Machine-learning estimates, not calculations

Within estimated r2SCAN+rVV10, trigonal SrMg₂N₂(0001) on a trigonal Nd₂O₂Se(0001) substrate is found to have a work of separation of 0.88 J m⁻². Within estimated r2SCAN+rVV10, orthorhombic Cu₃Ge(100) on an orthorhombic Cr₃C(010) substrate is found to have a work of separation of 4.43 J m⁻². trigonal Zr₅Te₆(10-10) on a W(111) (Pm-3n) substrate was studied in estimated r2SCAN+rVV10, where its work of separation equals 3.41 J m⁻². Within estimated r2SCAN+rVV10, cubic Ta(110) on a cubic RbBr(100) substrate (remark: this method failed a lab check: work of separation) is found to have a work of separation of 0.41 J m⁻². Within estimated r2SCAN+rVV10, Pt3Sn(111) on CoSi2(110) (fluorite structure) (remark: this method has passed no lab check, and failed one on pairs that react) is found to have a work of separation of 3.17 J m⁻². Within estimated r2SCAN+rVV10, hexagonal FeSn(0001) on a monoclinic CuNbO₃(021) substrate (remark: this method failed a lab check: work of separation) is found to have a work of separation of 1.41 J m⁻². cubic TmMg(100) on a rhombohedral Al₂O₃(11-23) substrate was studied in estimated r2SCAN+rVV10 (remark: this method failed a lab check: work of separation), where its work of separation equals 2.47 J m⁻². Within estimated r2SCAN+rVV10, the Au(001)–Al-terminated LiAlO₂(101) interface (remark: this method failed a lab check: a work of adhesion's change between two substrates) is found to have a work of separation of 0.94 J m⁻². Within estimated r2SCAN+rVV10, cubic NbRuSb(100) on a tetragonal BaZrN₂(001) substrate is found to have a work of separation of 1.76 J m⁻². Within estimated r2SCAN+rVV10, cubic Nb₃Al₂C(110) on a cubic Cu(110) substrate is found to have a work of separation of 3.52 J m⁻². Within estimated r2SCAN+rVV10, cubic HfMo₂(100) on a tetragonal BaNb₄O₆(100) substrate is found to have a work of separation of 3.46 J m⁻². orthorhombic Y₄C₅(010) on a tetragonal Ta₂Ni(110) substrate was studied in estimated r2SCAN+rVV10, where its work of separation equals 4.19 J m⁻².